Machine-learning estimates, not calculations

| compound | method | remark | work of separation (WoS) [J m-2] |
|---|---|---|---|
| R-3m Y2C(0001) on Im-3m Na(110) | ML-r2SCAN+rVV10 | - | 0.96 |
| orthorhombic RuAs₂ (010) with a cubic LaPt₂ (110) overlayer | ML-r2SCAN+rVV10 | this method failed a lab check: work of separation | 2.3 |
| tetragonal TiGa₃ (001) with a cubic FeCo (110) overlayer | ML-r2SCAN+rVV10 | - | 4.13 |
| cubic ScAuSn (100) with a cubic YNiBi (100) overlayer | ML-r2SCAN+rVV10 | - | 3.05 |